Predictions of a model fitted to DFT for possibly hypothetical materials.

PdGaBi6 (space group R-3)
functional: ML-r2SCAN+rVV10
optical reflectivity R at 633 nm: 75 %

orthorhombic NbZr6Mo5 (space group Cmmm, No. 65)
functional: ML-r2SCAN
optical reflectivity R at 633 nm: 56 %